# Output of a DFT surrogate (not first-principles results)

[ML-DFT (r2SCAN)] Zr5Ni4Y (P4/mbm): zero point energy = 26 meV/atom
[ML-r2SCAN+rVV10] GaPdBrCl3 (P1): zero point energy = 30 meV/atom
[ML-r2SCAN+rVV10] ordered Rb2Te0.6Se0.4 (Pnma): zero point energy = 13 meV/atom
[ML-r2SCAN+U] MnCoHo2O6 (P2_1/c): zero point energy = 65 meV/atom